* PdPt₃₁S₃₂ (palladium platinum sulfide) [Immm], at 300 K: ML-r2SCAN+rVV10 median vg (heat carriers) 2.07 km s⁻¹
* ZnTlO₂F [P4mm], at 300 K: ML-r2SCAN+rVV10 median vg (heat carriers) 2.31 km s⁻¹
* RbAlSe₂ (rubidium aluminum selenide) [C2/c], at 300 K: ML-r2SCAN+rVV10 median vg (heat carriers) 1.84 km s⁻¹
* CeZr₃O₈ (cerium zirconium oxide) [P1̄], at 300 K: ML-r2SCAN median vg (heat carriers) 3.09 km s⁻¹
* LaAgMgTe₃ (lanthanum silver magnesium telluride) [P2₁/m], at 300 K: ML-r2SCAN median vg (heat carriers) 1.66 km s⁻¹
* AlMg₄BaBO₈ [P6₃], at 300 K: ML-r2SCAN median vg (heat carriers) 3.54 km s⁻¹
* In₂CrPuO₈ (indium chromium plutonium oxide) [P2₁], at 300 K: ML-r2SCAN median vg (heat carriers) 2.67 km s⁻¹
* gadolinium orthogallate [Pnma], at 300 K: ML-r2SCAN median vg (heat carriers) 3.02 km s⁻¹